A fitted model's guesses (not simulated directly)

compound, symmetry, case, functional, result
YTi4VIn4O18, "Fm-3m, cubic", -, ML-r2SCAN, predicted volume deformation potential of the minimum direct band gap -2.38 eV
Ca2Ni2TeIO12, "P2_1, monoclinic", -, ML-r2SCAN+U, Pugh's ratio B/G 2.10
AgBiCuF6, "I4/mcm, tetragonal", -, ML-r2SCAN, universal anisotropy 0.68
I4/mmm Ba4As2O(001) on P63/mmc InGaO3(0001), -, -, ML-r2SCAN+rVV10, interface dipole -1.24 eV
manganese cobaltite, "Cmmm, orthorhombic", -, ML-r2SCAN+U, largest phonon frequency in the Brillouin zone 655 cm⁻¹
Ti2NbSe6, C2/m, -, ML-r2SCAN+rVV10, reflectivity (450 nm) 24.9 %
Cu7AlSe8, C2, -, ML-r2SCAN, minimum reflectance of the dip 3.1 %
La10Os8PdPt, "P-6m2, hexagonal", -, ML-r2SCAN, imaginary permittivity ε″ at 633 nm 22.7
Cmcm YGe3 (010)/Pm-3m cesium chloride (110) interface, -, -, ML-r2SCAN+rVV10, interface dipole 2.02 eV
CaSrZrS4, "I4mm, tetragonal", -, ML-r2SCAN+rVV10 shifted to the HSE06 gap, static electronic birefringence 0.045
Sn2TiS2, "P6_3/mmc, hexagonal", -, ML-r2SCAN+rVV10, interband contribution to ε2 at 1.25 eV 21.6
BaMn2Si2, Cmcm, -, ML-r2SCAN, interband contribution to ε2 at 2 eV 15.6
Ca18Ga4NiAg6, "Cmmm, orthorhombic", -, ML-r2SCAN, density 3.38 g/cm3
La2Rh3Sn, R-3m, -, ML-PBEsol, total density of states (TDOS) at EF 0.64 per eV per atom
Mg2MnGeO6, "P2_1/m, monoclinic", -, ML-r2SCAN+U, splitting between the top valence band and the next same-spin band 0.014 eV
Cs3Re3S4I4, "Fm-3m, cubic", -, ML-r2SCAN shifted to the HSE06 gap + SOC, predicted absorption onset energy minus bandgap 0.079 eV
"P4/mmm FePt(001) on Fm-3m Cu(111), fit 2", -, -, ML-r2SCAN+rVV10, work function difference (FePt minus Cu) -0.27 eV
Cu4AgIn5, "P4/mmm, tetragonal", -, ML-r2SCAN, Q_LSP (−ε′/ε″) at 633 nm 1.22
Sr2PbSn(SO4)6, R3, -, ML-r2SCANh, density 3.53 g/cm3
Sr2YMg4In2Sn2, "R-3m, rhombohedral", -, ML-r2SCAN, interband contribution to ε2 at 1.5 eV 20.3
K2LiPaS4, "P2/m, monoclinic", -, ML-r2SCAN+rVV10, phonon free energy at 50 K 32.2 meV atom⁻¹
PbBi2O4, "P1, triclinic", Os at the Bi position, "ML-r2SCAN, against HSE06's band edges", deepest defect level measured from the nearest band edge 1.16 eV
CaSn2(OH)6, "R-3, rhombohedral", 300 K, ML-r2SCAN, phonon thermal conductivity parallel to c 2.46 W/m·K
SnAu2Rh3, "Cmmm, orthorhombic", -, ML-r2SCAN, CIELAB lightness L* 80.6